Machine-learning estimates, not calculations

Formula & Method & Remark & Ideal work of separation (W$_{sep}$) [J m⁻²] \\
\hline
tetragonal RuO$_2$ (100)/trigonal GeO$_2$ (10$\bar{1}$1) interface & ML-r²SCAN+rVV10 & this method failed a lab check: work of separation & 1.62 \\
tetragonal ZnSnP$_2$ (110)/cubic ScN (100) interface & ML-r²SCAN+rVV10 & - & 0.69 \\
Fm-3m NbN(100) on R-3m CuGaO2(01-12) & ML-r²SCAN+rVV10 & this method failed a lab check: work of separation & 1.85 \\
cubic Ir (111)/cubic Ba$_2$MgWO$_6$ (100) interface & ML-r²SCAN+rVV10 & this method failed a lab check: work of separation & 1.44 \\
hexagonal TaSi$_2$ (10$\bar{1}$1)/tetragonal MoO$_2$ (001) interface & ML-r²SCAN+rVV10 & - & 2.27 \\
R-3m LiPb(10-11) on Pnma Sr3SiO(100) & ML-r²SCAN+rVV10 & this method failed a lab check: work of separation & 1.02 \\
orthorhombic TiB (210)/orthorhombic CaCl$_2$ (110) interface & ML-r²SCAN+rVV10 & this method failed a lab check: work of separation & 0.71 \\
hexagonal Nb$_5$N$_6$ (10$\bar{1}$0)/tetragonal HfO$_2$ (001) interface & ML-r²SCAN+rVV10 & this method failed a lab check: work of separation & 2.66 \\
cubic HoTe (100)/cubic Mo (110) interface & ML-r²SCAN+rVV10 & - & 2.35 \\
tetragonal Mo$_2$N (001)/orthorhombic Nb$_2$B$_3$ (010) interface & ML-r²SCAN+rVV10 & - & 3.86 \\
tetragonal Si$_3$Ge (210) [diamond structure (310)]/orthorhombic BeAl$_2$O$_4$ (100) interface & ML-r²SCAN+rVV10 & - & 1.76 \\
cubic TiIr$_3$ (100)/orthorhombic CaAg (001) interface & ML-r²SCAN+rVV10 & - & 3.19 \\
cubic Ta (111)/tetragonal ZnGeP$_2$ (110) interface & ML-r²SCAN+rVV10 & this method failed a lab check: work of separation & 3.77 \\
tetragonal TaNi$_2$ (112)/W (100) [Pm$\bar{3}$n] interface & ML-r²SCAN+rVV10 & - & 5.46 \\
Fm-3m Ac(111) on 4H SiC(0001)A & ML-r²SCAN+rVV10 & this method failed a lab check: work of separation & 3.31 \\
hexagonal Mg (0001)/cubic BP (111)B interface & ML-r²SCAN+rVV10 & this method failed a lab check: work of separation & 1.88 \\